Estimates, from a fitted model

ML-estimated band gap [eV]
FeSb2Se4 0.48
cadmium zinc selenide Cd0.3Zn0.7Se 2.29
praseodymium indium telluride PrIn3Te6 0.63
Rb2Ga2GeO6 4.70
Rb2.91Cs0.09Na4B7O14 (P3_121, No. 152) 5.54
NaNb4GeRh3O17 1.99
MnBiTe2.85Se0.15 0.19
Tl2.38Ga2.62TeO6 2.88
potassium titanium cobalt oxide KTi2CoO6 (Pnma, No. 62) 2.00
sodium gadolinium osmium oxide NaGd2OsO6 1.55
potassium rhodium oxide KRhO2 (R-3m, No. 166) 1.86
Rb2W2SeO6 2.36
Ca3Fe2O6 2.15
K6Ta0.41Nb3.59S25 1.95
CrSb2Se4I 0.80
BaLa2Se5O14 4.75
Sr2HfSe2S2 1.64
Ce2CoAlO6 2.03
TbAgS1.92Te0.08 2.10
NiC2(ON)2 3.43
intermetallic RuIn2.97Zn0.03 0.24
Cs4Zn0.15Hg0.85Se4HO0.5 1.80
NaIn5Te8 1.18
ordered Cd0.5Zn0.5P2O4 4.95
SrK2GeS4 3.76
strontium gadolinium niobium oxide Sr2GdNbO6 3.98
Sr2Zr2MoWO12 3.44
BaZnTeO3F2 4.38
BaGa2Si0.8Ge0.2Te6 1.24
InAg1.75Sb5.7As0.05Se11 0.95
Ge0.94Si0.06S 1.69
P41212 Te0.92Mo0.08O2 3.23